Predictions of a model fitted to DFT for possibly hypothetical materials

ML-HSE run on RbZnBi in Cmcm finished: predicted band gap = 0.66 eV
ML-DD-r2SCANH run on ScGaO3 in Pnma finished: predicted band gap = 6.93 eV
ML-HSE run on CuIrO3 in P63/mmc finished: predicted band gap = 0.00 eV
ML-HSE06+D3 run on CaAl(OH)S2 in R-3m finished: predicted band gap = 4.07 eV
ML-HSE run on Mg2ScSe3 in C2/m finished: predicted band gap = 0.08 eV
ML-HSE run on B2SbAs in R-3m finished: predicted band gap = 0.59 eV
ML-HSE run on Cs3TlBr4 in I4/mmm finished: predicted band gap = 4.17 eV
ML-HSE run on MnGeTeO6 in P312 finished: predicted band gap = 3.27 eV
ML-HSE run on La4BiSe3 in Pmmm finished: predicted band gap = 0.00 eV
ML-HSE run on Sc2Cl3 in C2/m finished: predicted band gap = 1.26 eV
ML-HSE run on Tl2SrPd4Si4O20 in P-31m finished: predicted band gap = 3.04 eV
ML-HSE run on Ta3NbV8 in P3m1 finished: predicted band gap = 0.00 eV